compound, space group, functional, result
orthorhombic NbLiO3, "Amm2, no. 38", ML-r2SCAN, linear birefringence 0.18
hexagonal MnAgPt2, "P-6m2, no. 187", ML-r2SCAN, volume-normalized absorption cross section of a small nanosphere in water (400–700 nm) 16 μm²/μm³
orthorhombic Ga6Ti4Sm, "Cmcm, no. 63", ML-r2SCAN, electronic DOS g(E_F) 0.51 per eV per atom
orthorhombic RhAs, "Pnma, no. 62", ML-r2SCAN, C44 69 GPa